Estimates for ideal, clean interfaces

[ML-predicted r²SCAN+rVV10] P6/mmm AlB2(10-12) on I4/mmm Sr2ZnN2(001) (remark: this method failed a lab check: work of separation): work of separation = 1.5 J/m²
[ML-predicted r²SCAN+rVV10] Fm-3m ThP(100) on Pm-3m TmMg(100): work of separation = 1.9 J/m²
[ML-predicted r²SCAN+rVV10] ThTe(110) on a Bi2In4S9(100) substrate (remark: this method failed a lab check: work of separation): work of separation = 1.3 J/m²
[ML-predicted r²SCAN+rVV10] VN(100) on a CdO(100) substrate (remark: this method failed a lab check: work of separation): work of separation = 1.4 J/m²
[ML-predicted r²SCAN+rVV10] Ag(110) on a Pd20Te7(01-12) substrate: work of separation = 2.1 J/m²
[ML-predicted r²SCAN+rVV10] Fe(100) on a PbF2(110) substrate (remark: this method failed a lab check: work of separation): work of separation = 1.1 J/m²
[ML-predicted r²SCAN+rVV10] Fd-3m LuIr2(100) on Pm-3m LaMg(100): work of separation = 3.3 J/m²
[ML-predicted r²SCAN+rVV10] Ti(0001) on WSi-ended W5Si3(110) (W5Si3 structure) (remark: this method has passed no lab check, and failed one on pairs that react): work of separation = 5 J/m²
[ML-predicted r²SCAN+rVV10] WB2(0001) on a NbGa3(001) substrate: work of separation = 4.9 J/m²
[ML-predicted r²SCAN+rVV10] SiC(100) (F-43m) on a MgF2(100) substrate: work of separation = 0.6 J/m²
[ML-predicted r²SCAN+rVV10] Im-3m Nb(100) on Pa-3 MgSe2(100) (remark: this method failed a lab check: work of separation): work of separation = 3.4 J/m²
[ML-predicted r²SCAN+rVV10] TiAl3(001) on a CdO(100) substrate (remark: this method failed a lab check: work of separation): work of separation = 2.4 J/m²
[ML-predicted r²SCAN+rVV10] BaZrO3(110) on a tetragonal PbTiO3(210) substrate: work of separation = 2 J/m²
[ML-predicted r²SCAN+rVV10] LiC(011) on a NaI(100) substrate: work of separation = 0.3 J/m²
[ML-predicted r²SCAN+rVV10] Pd2Si(0001) on a Hf3Al3C5(0001) substrate: work of separation = 3.2 J/m²
[ML-predicted r²SCAN+rVV10] RuAl(100) on a Ru(10-10) substrate: work of separation = 5.5 J/m²
[ML-predicted r²SCAN+rVV10] Ti3SiC2(10-12) on a NaRhO2(10-14) substrate (remark: this method failed a lab check: work of separation): work of separation = 3 J/m²
[ML-predicted r²SCAN+rVV10] P6/mmm TaB2(0001) on P-6m2 WC(11-20): work of separation = 5.2 J/m²
[ML-predicted r²SCAN+rVV10] Ti4O5(101) on a RbLaSe2(0001) substrate (remark: this method failed a lab check: work of separation): work of separation = 0.2 J/m²
[ML-predicted r²SCAN+rVV10] Pm-3m ErMg(111) on P4/mmm CuAu(110): work of separation = 3.1 J/m²
[ML-predicted r²SCAN+rVV10] TiAl(101) on an YB2(10-11) substrate: work of separation = 3.1 J/m²
[ML-predicted r²SCAN+rVV10] SrMg(110) on a TiSi(001) substrate: work of separation = 1.8 J/m²
[ML-predicted r²SCAN+rVV10] Pm-3m PrB6(111) on Fm-3m Ag(111): work of separation = 1.6 J/m²
[ML-predicted r²SCAN+rVV10] YNi2(111) on a LuMg(111) substrate: work of separation = 3.5 J/m²